| crystal | method | remark | conduction band offset (barrier for electrons) [eV] |
|---|---|---|---|
| 4H-SiC covered by Be0.6Tb0.4O1.2 | ML-r2SCAN with hybrid band edges | a learned potential made the glass; this method failed a lab check; 4f levels left out | 0.94 |
| amorphous Ge0.6Si0.4O1.22N0.52 on GaN | ML-r2SCAN with hybrid band edges | a learned potential made the glass; this method failed a lab check | 1.58 |
| 4H-SiC covered by Ga0.9Sc0.1O1.5 | ML-r2SCAN with hybrid band edges | a learned potential made the glass; this method failed a lab check | -0.82 |
| amorphous B0.9Al0.1O1.5 on 4H-SiC | ML-r2SCAN with hybrid band edges | a learned potential made the glass; this method failed a lab check | 3.34 |
| single-layer MoSe2 covered by Sc0.8Al0.2O1.5 | ML-r2SCAN with hybrid band edges | a learned potential made the glass; this method failed a lab check | 2.37 |
| Si covered by Sm0.8Sc0.2O1.5 | ML-r2SCAN with hybrid band edges | a learned potential made the glass; this method failed a lab check; 4f levels left out | 1.61 |
| single-layer WSe2 covered by TaYO4 | ML-r2SCAN with hybrid band edges | a learned potential made the glass; this method failed a lab check | 1.41 |
| GaN covered by Ti0.7Si0.3O2 | ML-r2SCAN with hybrid band edges | a learned potential made the glass; this method failed a lab check | 1.21 |
| amorphous Ca0.8Dy0.2O1.1 on GaN | ML-r2SCAN with hybrid band edges | a learned potential made the glass; this method failed a lab check; 4f levels left out | 1.05 |
| amorphous Sn2Ta2O9 on 4H-SiC | ML-r2SCAN with hybrid band edges | a learned potential made the glass; this method failed a lab check | -0.41 |
| single-layer WS2 covered by Sn0.8Ga0.2O1.9 | ML-r2SCAN with hybrid band edges | a learned potential made the glass; this method failed a lab check | -1.70 |
| amorphous In0.6Si0.4O1.46N0.16 on monolayer WS2 | ML-r2SCAN with hybrid band edges | a learned potential made the glass; this method failed a lab check | -0.33 |
| single-layer WSe2 covered by Tm0.8Hf0.2O1.37N0.15 | ML-r2SCAN with hybrid band edges | a learned potential made the glass; this method failed a lab check; 4f levels left out | 2.51 |
| InGaAs2 covered by Lu2O3 | ML-r2SCAN with hybrid band edges | a learned potential made the glass; this method failed a lab check | 2.55 |
| single-layer MoS2 covered by La0.8Sc0.2O1.5 | ML-r2SCAN with hybrid band edges | a learned potential made the glass; this method failed a lab check | 3.73 |
| InAs covered by Ho2Sr2O5 | ML-r2SCAN with hybrid band edges | a learned potential made the glass; this method failed a lab check; 4f levels left out | 2.81 |